{"formula": "CaPd", "sg": "Cmcm", "case": "Ca and Pd on each other's sites, charge: 0", "xc": "ML-r2SCAN meta-GGA", "close anti-site pair energy [eV]": 3.02}
{"formula": "La₂Pd₂Ru", "sg": "C2/m", "xc": "ML-r2SCAN meta-GGA", "predicted electronic band gap [eV]": 0.00}
{"formula": "Se₀.₈Sb₀.₁₂Ge₀.₀₈ glass", "xc": "ML-HSE06 hybrid DFT", "remark": "a learned potential made the glass", "predicted bandgap energy with band tails omitted [eV]": 1.90}
{"formula": "Hf₂MnSi₆Ta₃Y₆(001)", "sg": "P-4m2", "xc": "ML-r2SCAN meta-GGA", "surface energy σ [J/m2]": 0.96}
{"formula": "BaSr4Au2O8", "sg": "I4/mmm", "case": "La on Sr's site, in the growth that favours it most", "xc": "ML-r²SCAN with HSE06 band edges", "remark": "further charges may be stable", "E_form (EF at midgap) [eV]": 0.50}
{"formula": "Ga₅GeP₄(118)", "sg": "I-4m2", "xc": "ML-DFT (PBEsol)", "surface energy σ [J/m2]": 0.85}
{"formula": "O₄Sn₂Ti", "sg": "P4₂/mbc", "case": "Ga_Ti center, in the growth that favours it most", "xc": "ML-r²SCAN with HSE06 band edges", "remark": "further charges may be stable", "E_form (EF at midgap) [eV]": 0.19}
{"formula": "P63/mmc Ti(0001) on I-42d AgAlTe2(110)", "xc": "ML-r²SCAN+rVV10 with HSE06 band edges", "remark": "this method failed a lab check", "n-type barrier height [eV]": 0.68}
{"formula": "BaBi₆O₁₂", "sg": "R-3", "xc": "ML-HSE06 hybrid DFT", "predicted electronic band gap [eV]": 0.00}
{"formula": "ClISb(001)", "sg": "C2/m", "xc": "ML-r²SCAN+rVV10", "surface energy σ [J/m2]": 0.12}
{"formula": "yttrium orthotantalate", "sg": "P2₁", "xc": "ML-HSEsol", "static dielectric constant": 25.4}
{"formula": "Co2NiSnGe", "sg": "Pmma", "xc": "ML-r²SCAN+rVV10", "ΔHf [eV/atom]": -0.06}